ML estimates for possibly hypothetical materials:

thorium germanide (ThGe6) (Pm-3m) / ML-r2SCAN meta-GGA / ρ(300 K) 27.5 μΩ cm
Mg3(SbO4)2 (Amm2) / ML-r2SCAN meta-GGA / me* 0.38 mₑ
Si33Ge6Se61 glass / ML-r2SCAN+rVV10 (remark: a learned potential made the glass) / ρ 3.38 g/cm³
amorphous Ta52Ti28Zr20 / ML-r2SCAN meta-GGA (remark: a learned potential made the glass) / ρ 10.95 g/cm³